Estimates, from a fitted model

Columns: ML-estimated thermal conductivity κ [W m⁻¹ K⁻¹]; ML-estimated bulk modulus [gigapascals]; ML-estimated Debye temperature [K]
LiGaSb, 3.6 40.9 243
Fe1.81Mg0.19SiO4, 2.9 146 536
In0.6B0.4N, 13 165 488
Ni3Sb2S2, 17 85 255
Ba0.73Mg0.27Te, 1.2 32.7 171
ScCuSb, 15 78 329
LiCaF3, 3.8 75 548
Na2SiTeO6, 3.5 87 519
CsCd2Br5, 0.46 14.8 126
Zn0.87Ba0.13Se, 1.5 55 249
Y3AlO6, 4.8 157 535
Si0.8Ge0.2O2, 4.1 45.6 522
In2NiSe4, 2.4 36.0 184
Cu3NbS3.7Se0.3, 3.2 44.1 289
Lu3GaO6 (Cmc2_1), 4.4 166 402
BeGeP2 (I-42d), 53 93 553
SrBa2Sb2, 1.4 26.8 164
La2Be2GeS7, 1.5 61 330
Pr2Ge2O7, 2.2 126 423
MgNbS3, 2.0 65 332
Pd0.85Rh0.15PbO2 (Imma), 1.9 83 235
NiZrSi, 9 170 512
AsCl5, 1.3 7.6 149
RbHg2Cl5, 0.40 15.5 125
OSe0.1S1.9, 2.1 10.4 198
CaMg2Cd2Ge2As6, 1.4 55 261
RbNa2Si, 3.0 13.7 189
NbCoSe2, 3.0 65 243
RhBr3 (C2/m), 2.0 23.2 161
Bi2Te2.8Se0.2, 1.1 36.0 161
Cs2BaEr2S5, 1.4 44.7 233
FeCo2S4, 5.3 101 412